ML-DFT-HSE06 gives triclinic Ag2NiSnTe4 in P1 a predicted band gap of 0.4 eV. ML-HSE06+D3 predicts that Ga3W2Se7 in P-6 has a predicted band gap of 1.6 eV.